Rough figures, taken from calculations and perturbed at random

crystal	space group	system	theory	remark	result
diamond cubic Si	-	complex of boron in place of one silicon atom and an extra, interstitial chromium atom	approximate HSE06	-	pair binding energy at total charge 0 0.21 eV
Si2N2O	Cmc21	O on N's site next to interstitial H	approximate HSE06	-	binding energy (positive if they attract) (between neutral defects) 4.03 eV
baddeleyite-type HfO2	-	complex of Nb occupying one Hf site and one C atom in place of a host O atom at nearest-neighbour separation	approximate HSE06	-	reaction energy gain for C_O(+3) + Nb_Hf(+1) → C_O–Nb_Hf(+4) 0.31 eV
monoclinic ZrO2	-	first-neighbour pair formed by substitutional Ca on the Zr site and the Al_Zr substitutional defect	approximate HSE06	the host may rearrange around Al_Zr–Ca_Zr(0); the host may rearrange around Ca_Zr(0)	binding energy, neutral complex from neutral partners 1.54 eV
β-Ga2O3	-	complex of substitutional silicon on the gallium sublattice and interstitial oxygen	approximate HSE06	-	pair binding energy at total charge -1 1.31 eV
α-Al2O3	-	complex of Ge on the Al site and a H interstitial	approximate HSE06	-	binding energy (positive if they attract) (Ge_Al(0) + H_i(-1) → Ge_Al–H_i(-1)) 1.61 eV
3C-SiC	F-43m	N-on-C substitution next to the N-on-C substitution	approximate HSE06	-	pair binding energy for a Fermi level at mid-gap -0.93 eV
wurtzite AlN	-	B_Al-Ge_Al complex	approximate HSE06	-	binding energy for all-neutral constituents 0.77 eV
hexagonal La2O3	P-3m1	substitutional Ge on the La sublattice paired with a vacancy on the O site	approximate HSE06	-	binding energy (positive if they attract) (Ge_La(+1) + v_O(+2) → Ge_La–v_O(+3)) 0.43 eV
hexagonal BN	-	carbon atom occupying a boron site next to substitutional silicon on the boron sublattice	approximate HSE06	-	complex binding energy for total charge +2 -1.1 eV
cubic In2O3	-	Mo substituting for In paired with the In vacancy	approximate HSE06	-	neutral binding energy 3.87 eV
alpha-quartz SiO2	P3221	Al_Si-C_Si pair	approximate HSE06	-	binding energy for Al_Si(-1) + C_Si(0) → Al_Si–C_Si(-1) 0.37 eV
periclase (MgO)	-	Sc at a site normally held by Mg next to Al at a site normally held by Mg	approximate HSE06	-	complex binding energy, Al_Mg(+1) + Sc_Mg(0) → Al_Mg–Sc_Mg(+1) 0.36 eV
zinc-blende GaAs	-	nearest-neighbor pair of Si substituting for As and Ga substituting for As	approximate HSE06	-	binding energy (positive if they attract) (Ga_As(-1) + Si_As(-1) → Ga_As–Si_As(-2)) 0.11 eV
β-Si3N4	-	one O atom in place of a host N atom directly beside C occupying one N site	approximate HSE06	C_N–O_N(-2) has rearranged away from the named sites; the host may rearrange around C_N–O_N(-2); the host may rearrange around O_N(-3); some electrons of O_N(-3) may be the host's own	binding energy with the Fermi level at the conduction band's bottom -2 eV
cubic diamond (C)	-	1NN complex of the Be_C substitutional defect with the As-on-C substitution	approximate HSE06	-	energy lowering upon pairing, As_C(+1) + Be_C(-2) → As_C–Be_C(-1) 2.62 eV
Hf0.5Zr0.5O2 in hafnia's polar orthorhombic form, with Hf and Zr in alternate (001) planes	-	substitutional Sr on the Hf site immediately neighbouring the H_i defect	approximate HSE06	-	binding energy, neutral complex from neutral partners 4.45 eV
InGaZnO4	P2/m	one F atom in an interstitial position and Al occupying one Zn site side by side, an ordered alloy	approximate HSE06	F_i can rearrange into a lower defect	reaction energy gain for Al_Zn(+1) + F_i(-1) → Al_Zn–F_i(0) 0.87 eV
wurtzite ZnO	P63mc	vacancy on the Zn sublattice directly beside Si on the Zn sublattice	approximate HSE06	-	neutral complex dissociation energy 5.14 eV
wurtzite GaN	P63mc	substitutional Ca on the Ga site and Ca at a site normally held by Ga on neighbouring sites	approximate HSE06	-	binding energy with pair and constituents neutral -0.12 eV